None of the values below was calculated or measured; each is a machine-learned estimate of what the named method would yield. Some random noise has been added.

In the case of Ag(001) bonded to IrO2(101) with 1.3e15 Cr atoms per square centimetre in between (remark: this method has passed no lab check, and failed one on pairs that react), the film-substrate work of separation (including relaxation, with the impurity remaining on the surface where it is more stable) from surrogate r2SCAN+rVV10 is 2.50 J/m².
Property: binding energy (positive if they attract) (between neutral defects); system: the (Ca_Si–Y_Si) defect complex in silicon; surrogate hybrid DFT (HSE06) value: about 2.4 eV.
Next is an extra Ta atom between lattice sites where YSe meets SiGe(100) (remark: an idealized interface), where surrogate DFT (r2SCAN) puts the best-site segregation energy at about -2.3 eV.
For the Pt-Ta pair (Pt_Si–Ta_Si) in zinc-blende SiGe (ordered alloy), the binding energy (positive if they attract) (between neutral defects) at the surrogate hybrid DFT (HSE06) level of theory is 1.7 eV.
The entry for one Zr atom in an interstitial position at the interface that Si(100) forms with Mg0.8Al0.2O1.1 (remark: an idealized interface; a learned potential made the glass) records the surrogate DFT (r2SCAN) energy of segregation (dopant at the optimal interface site minus dopant in the semiconductor) as -1.05 eV.
For the E_bind for neutral pair from neutral constituents (> 0 is attractive) for a vacancy of Ge next to interstitial vanadium in diamond-cubic Ge (Fd-3m), the surrogate hybrid DFT (HSE06) value is 2.71 eV.
For a system consisting of the Nb(110)/YB-terminated YB2(11-21) junction incorporating an amount of B equivalent to 1/4 ML (remark: this method has passed no lab check, and failed one on pairs that react), the surrogate r2SCAN+rVV10 relaxed work of separation (impurity left on the energetically preferred surface) is 4.3 J/m².
System: Li on Al's site next to P on As's site in zinc-blende AlAs (F-43m); functional: surrogate hybrid DFT (HSE06); binding energy of the complex (positive if bound) for neutral pair from neutral constituents: 0.39 eV.
If you need the work of separation for the interface between Ru(0001) and LaAlO3(10-10) containing 7.9 atoms/nm² of S (remark: not checked against measurements), surrogate DFT (r2SCAN) gives 0.3 J/m².
The short answer is that the surrogate hybrid DFT (HSE06) interstitial trapping energy for the defect in Si made by adding one C atom in an interstitial position to the Sb4V complex (remark: all defects neutral) is 1.1 eV.
For the Ta(110)-on-Ti5Si3(10-10) interface carrying S impurities at 1.3e15 cm⁻² (remark: this method has passed no lab check, and failed one on pairs that react), the interfacial work of separation at the surrogate r2SCAN+rVV10 level of theory is about 2.57 J/m².
The surrogate DFT (r2SCAN) data give the interfacial work of separation (both surfaces relaxed, impurity retained by the one that binds it more strongly) for a film of In(101) on CeO2(111) with 7.9 atoms of O per square nanometre at the interface (remark: not checked against measurements) as 1.2 J/m².
Method: surrogate hybrid DFT (HSE06); property: binding energy of the complex (neutral defects, positive if bound); structure: the Cd–Cl complex (Cd_Zn–Clᵢ) in B4 ZnO; value: 1.0 eV.
The surrogate DFT (r2SCAN) prediction for the segregation energy (best interface site versus semiconductor bulk, negative values favour pile-up) of a single Fe interstitial at the Ge(100) face beneath a layer of Ni2Ge (remark: an idealized interface) is about -2.97 eV.
The short answer is that the surrogate hybrid DFT (HSE06) total binding energy (fully separated minus clustered, neutral charge states throughout) for a single As2InV defect in diamond cubic Si (Fd-3m) is about 5.17 eV.
Property: overall cluster binding energy (all species neutral, positive when more stable than the fully separated parts); system: a cluster of one Al and three Ga substituted next to a vacancy in Si; surrogate hybrid DFT (HSE06) value: 5.0 eV.
Turning to the In(101)-on-Mo2N(100) interface carrying 4.5e14 N atoms per square centimetre (remark: this method has passed no lab check, and failed one on pairs that react), the surrogate r2SCAN+rVV10 film-substrate work of separation (including relaxation, with the impurity remaining on the surface where it is more stable) amounts to about 1.25 J/m².
